Compound & Symmetry & Theory & Remark & Estimated hydrostatic deformation potential of the gap (dE_g/dlnV) [eV] \\
\hline
monoclinic SbP$_3$Se$_6$ & #11 & ML-r²SCAN+rVV10 & - & -0.3 \\
orthorhombic GaMgAg$_2$F$_7$ & #63 & ML-r²SCAN+rVV10 & - & 1.1 \\
C₁₁H₁₂FIAs₄O₃ & P1 & ML-r²SCAN+rVV10 & - & 0.9 \\
rhombohedral HfBi$_2$CaO$_6$ & #146 & ML-r2SCAN & - & 0.8 \\
triclinic ordered SrSe$_{0.25}$S$_{0.75}$ & #1 & ML-r2SCAN & - & 2.0 \\
Tb3ScS6 & Ia-3 & ML-r2SCAN & 4f levels left out & 1.8 \\
monoclinic Sn$_3$CaFr$_4$Se$_9$ & #15 & ML-r²SCAN+rVV10 & - & -0.8 \\
monoclinic CaGe$_2$F$_6$ & #15 & ML-r²SCAN+U & - & 1.4 \\
Ta2O3(SeO3)2 & P21/c & ML-r2SCAN & - & -0.8 \\
rhombohedral V$_5$Sc$_2$Dy$_3$O$_{20}$ & #146 & ML-r2SCAN & 4f levels left out & -1.2 \\
triclinic NbAgCs$_2$O$_4$ & #1 & ML-r²SCAN+rVV10 & - & -1.3 \\
Si4PdWAu4Se12 & C2/c & ML-r²SCAN+rVV10 & - & 2.3 \\
orthorhombic PdMg$_2$O$_4$ & #74 & ML-r2SCAN & - & -0.6 \\
CH8BLiP2O & C2/c & ML-r²SCAN+rVV10 & - & 0.3 \\
C10H10Br8N2Ti & P-1 & ML-r²SCAN+rVV10 & - & 0.5 \\
orthorhombic KCa$_4$B$_3$O$_9$ & #40 & ML-r2SCAN & - & -6.0 \\
CaAl2Se2Te2 & Cccm & ML-r2SCAN & - & 1.0 \\
triclinic Bi$_2$AsPO$_8$ & #2 & ML-r2SCAN & - & -1.1 \\
orthorhombic In$_2$AgSbTe$_2$ & #36 & ML-r²SCAN+rVV10 & - & -2.1 \\
MnTaBO6 & P21212 & ML-r²SCAN+U & - & -6.3 \\
CaMgBe4P4 & P2/m & ML-r2SCAN & - & 1.6 \\
BaRh2F12 & P-1 & ML-r²SCAN+rVV10 & - & 0.5 \\
triclinic Sn$_2$LiAg$_3$Ba$_2$S$_8$ & #1 & ML-r²SCAN+rVV10 & - & 1.5 \\
monoclinic CrInF$_6$ & #5 & ML-r²SCAN+U & - & -1.5 \\